Surrogate-model predictions

We ran ML-r²SCAN+rVV10 on CaCu5-type ThIr₅(101̄0) on top of tetragonal TlInSe₂(211) (remark: this method failed a lab check: work of separation) and found that its work of separation is 2.21 J/m2. When hexagonal Pm(0001) on top of tetragonal ZrH₂(101) is calculated with ML-r²SCAN+rVV10, the work of separation is 1.99 J/m2.